Formula  Space group  System  Functional  Remark  Result
Ba₄Al₆O₁₃  I4̄3m, no. 217  Al_Ba + Ba_Al antisite pair, charge: 0  ML-DFT-r2SCAN  -  energy to exchange two nearby atoms 4.56 eV
(001) W₈Al surface  I4/mmm, no. 139  -  ML-DFT-r2SCAN  -  work function 4.19 eV
AlAsTe  Pnma  -  ML-r2SCAN+rVV10  -  mean electron effective mass 0.35 m_e
β-Al1.25Ga0.75O3/β-Ga2O3 on β-Ga2O3(001)  -  -  an ML model of a dielectric-dependent hybrid with spin–orbit coupling  this method failed a lab check  electron barrier from the first layer into the second -1.10 eV
Mg₅Zr₃  Cmmm, no. 65  -  ML-DFT-r2SCAN  -  plasma frequency 2.77 eV
Sc2Ru6P  Fm-3m  -  ML-DFT-r2SCAN  -  plasma frequency 4.61 eV
AlAs/In₀.₀₆₂₅Al₀.₃₁₂₅Ga₀.₆₂₅As on a (110) GaSb substrate  -  -  ML-HSE06 with spin–orbit coupling  this method failed a lab check  hole barrier from the first layer into the second -0.35 eV
Sr₂CeTcO₆  Fm3̄m, no. 225  -  ML-DFT-r2SCAN  -  hole mass 1.94 m_e
amorphous Si₀.₅₃Sr₀.₄Ti₀.₀₇O₁.₆  -  -  ML-DFT-HSE06  a learned potential made the glass  predicted gap with tail states 4.78 eV
BaₓCa₁₋ₓSnO₃ (x = 0.5)/LaLuO₃ on a (001) LaSc₀.₂₅In₀.₇₅O₃ substrate  -  -  an ML model of a dielectric-dependent hybrid with spin–orbit coupling  this method failed a lab check  electron barrier from the first layer into the second 3.85 eV
YbPd₂Ge₂  I4/mmm, no. 139  -  ML-DFT-r2SCAN  -  bulk modulus 108 GPa
α-In₂Se₃ monolayer (tetrahedral In down) on a ZrC(100) electrode  -  -  ML-r2SCAN+rVV10  -  unrelaxed work of separation 0.42 J/m²
Im-3m Fe(100) on P21/c NdS2(100)  -  -  ML-r2SCAN+rVV10 with HSE06 band edges  this method failed a lab check; 4f levels left out  electron barrier -0.33 eV
BaAc₂NiO₅  Immm, no. 71  -  ML-r2SCAN+U  -  bulk modulus 116 GPa
CsCoC₄O₄  Fddd, no. 70  -  ML-DFT-r2SCAN  -  hole mass 14.6 m_e
amorphous Si₀.₆₇Na₀.₂₃Ge₀.₁O₁.₆₆  -  -  ML-DFT-r2SCAN  a learned potential made the glass  static dielectric constant 5.18
KNdS₂(101̄4) deposited on BaMg₂Bi₂(0001)  -  -  ML-r2SCAN+rVV10 with HSE06 band edges  4f levels left out  valence offset (film less substrate) -2.66 eV
P₂Sn₃S₆  R3̄m, no. 166  -  ML-DFT-HSE06  -  formation energy -0.23 eV/atom
LaAgO₂  P2₁/c, no. 14  -  ML-DFT-r2SCAN  -  mean lattice thermal conductivity with one isotope of each element at 300 K by the Boltzmann equation in r2SCAN 2.29 W/(m K)
ZnGeP₂(110) deposited on SnF₃(100)  -  -  ML-r2SCAN+rVV10 with HSE06 band edges  -  valence offset (film less substrate) 2.12 eV
CsAlP  C2/m, no. 12  -  ML-DFT-r2SCAN  -  mean electron effective mass 0.49 m_e
amorphous GaInZnOx (Ga:In:Zn = 79:11:10)  -  -  ML-r2SCAN+rVV10  a learned potential made the glass  Young's modulus 113 GPa
Pnma CaZrO3(100) on F-43m CdS(110)  -  -  ML-r2SCAN+rVV10 with HSE06 band edges  -  valence offset (film less substrate) -1.52 eV
La₇TcBr₁₂  R3̄m, no. 166  -  ML-r2SCAN+rVV10  -  formation energy -1.85 eV/atom